Rough figures, taken from calculations and perturbed at random.

Within approximate r2SCAN+rVV10 with HSE06 band edges, the electron barrier from ZnPS3 into In2Se3-tet for In2Se3-tet/ZnPS3 bilayer comes to -0.3 eV.
In this work, the electron barrier from ZrS2 into WTe2 for WTe2/ZrS2 bilayer (remark: unreliable, as it has next to no gap) at the approximate r2SCAN+rVV10 with HSE06 band edges level is 1.47 eV.
The electron barrier from MoSeS into PdS2 that approximate r2SCAN+rVV10 with HSE06 band edges assigns to PdS2 on MoSeS is 0.14 eV.
Within the approximate r2SCAN+rVV10 with HSE06 band edges approximation, the electron barrier from WSi2N4 into CF for CF/WSi2N4 bilayer takes the value -1.34 eV.
Going by approximate r2SCAN+rVV10 with HSE06 band edges, the electron barrier from PtTeSe into HfSe2 for HfSe2 on PtTeSe should be 0.07 eV.
Note that the approximate r2SCAN+rVV10 with HSE06 band edges electron barrier from ZrS2 into SbI3 for SbI3/ZrS2 bilayer is 0.58 eV.
The entry for WSeS/HfS2 bilayer records the approximate r2SCAN+rVV10 with HSE06 band edges electron barrier from HfS2 into WSeS as 0.84 eV.
Next is PtSeTe/WSe2 bilayer, where approximate r2SCAN+rVV10 with HSE06 band edges puts the electron barrier from WSe2 into PtSeTe at -0.25 eV.
Checked the approximate r2SCAN+rVV10 with HSE06 band edges electron barrier from MoSi2N4 into WS2 for WS2 on MoSi2N4 and got about -0.30 eV.
The approximate r2SCAN+rVV10 with HSE06 band edges prediction for the electron barrier from GaS into WTeSe of WTeSe/GaS bilayer is -0.85 eV.
The approximate r2SCAN+rVV10 with HSE06 band edges prediction for the electron barrier from In2Se3-tet into YOI of YOI/In2Se3-tet bilayer is 1.74 eV.
